A fitted model's guesses for known or invented materials (not calculations).

Ru(0001) on LiYF4(112) (scheelite structure)
functional: ML-r2SCAN+rVV10 with HSE06 band edges
E$_{c}$ − E$_{F}$ at the interface: 4.23 eV

orthorhombic PbOHBr (Pnma)
functional: ML-r2SCAN
remark: without LO-TO splitting
highest Γ-point phonon frequency: 3775 cm-1